Estimated by a model fitted to DFT

According to surrogate HSE06, gallium at an oxygen site next to an extra, interstitial fluorine atom in c-In2O3 has a stabilization energy of the pair in Ga_O(+1) + F_i(-1) → Ga_O–F_i(0) of 1.2 eV.